Estimates, from a fitted model

# ML-estimated C13 [GPa]; ML-estimated volume per atom [Å³]; ML-estimated shear modulus [GPa]; ML-estimated formation enthalpy per atom [eV/atom]
SrBrCl, 23.3 28.6 15.4 -2.71